Output of a DFT surrogate for possibly hypothetical materials:

ML-HSE predicts that W₈Mo₂N₁₁ (space group Cmcm) has an estimated band gap Eg of 0.00 eV.
ML-r²SCAN gives NaLiZnSe₂ (space group P3m1) an average linear thermal expansivity at room temperature of 21.6 ppm/K.
ML-r²SCAN gives the NbMn₃(110) surface (space group Pm3̄m) an electron work function of 4.18 eV.
ML-r²SCAN gives the (001) surface of HfZn3InCoNi2 (space group P1) an electron work function of 4.36 eV.
ML-HSE predicts that NiSc₃O₆ (space group P2₁/c) has a high-frequency dielectric constant of 5.05.
ML-r2SCAN+rVV10 gives BL InTe (remark: this method failed a lab check) a work of adhesion (Wad) of 0.229 J m-2.
ML-r2SCAN+rVV10 predicts that a-La₀.₈₄Lu₀.₁₆O₁.₅ (remark: a learned potential made the glass) has a modulus of elasticity in tension of 80 GPa.
ML-r2SCAN+rVV10 predicts that SnSe monolayer/Au (100) has an energy per unit area to separate the interface into unrelaxed slabs of 1.02 J m-2.
ML-r²SCAN predicts that HAlS₂ (space group Pna2₁) has an incompressibility of 26.7 GPa.
ML-r²SCAN gives Ga₅RuO₄ (space group P3̄) a ΔHf of -1.38 eV per atom.
ML-r²SCAN predicts that Sr₄CaSi₂ (space group C2/m) has an estimated band gap Eg of 0.00 eV.
ML-r2SCAN with HSE06 band edges predicts that a film of YCo₃ on GaSb (001) (remark: this method failed a lab check) has an n-type barrier height of 0.14 eV.